Surrogate-model predictions for real and hypothetical materials (not simulated directly)

Crystal  Symmetry  Method  Electronic part of the relative permittivity at the r²SCAN level
KTlBr4  I41/a  ML-r2SCAN  3.59